# Surrogate-model predictions

1. AlxGa1−xP (x = 0.0625)/AlxGa1−xAs (x = 0.8125) interface, pseudomorphic on GaAs(001): ML-HSE06 + SOC predicted energy gap of the second layer 1.98 eV
2. Al0.0625Ga0.9375N/In0.25Al0.125Ga0.625N on Al0.1875Ga0.8125N(0001): ML-HSE06 + SOC predicted energy gap of the second layer 2.53 eV
3. GaAs1−xPx (x = 0.125)/GaAs1−xSbx (x = 0.9375) interface, pseudomorphic on In0.625Al0.375As(001): ML-HSE06 + SOC predicted energy gap of the second layer 0.65 eV
4. Si1−xGex (x = 0.53125)/Si1−xGex (x = 0.625) interface, pseudomorphic on GaAs(001): ML-HSE06 + SOC predicted energy gap of the second layer 0.89 eV
5. In0.375Ga0.625As0.8125Sb0.1875/InAs1−xPx (x = 0.75) interface, pseudomorphic on In0.5Al0.5As(001): ML-HSE06 + SOC predicted energy gap of the second layer 1.09 eV
6. In0.1875Al0.8125As0.4375P0.5625/In0.1875Al0.4375Ga0.375P interface, pseudomorphic on In0.25Al0.75P(110): ML-HSE06 + SOC predicted energy gap of the second layer 2.21 eV
7. GaAs1−xSbx (x = 0.75)/InxAl1−xAs (x = 0.8125) interface, pseudomorphic on InP(001): ML-HSE06 + SOC predicted energy gap of the second layer 0.75 eV
8. AlAs0.625Sb0.375/In0.0625Ga0.9375As0.375Sb0.625 on InP(001): ML-HSE06 + SOC predicted energy gap of the second layer 0.590 eV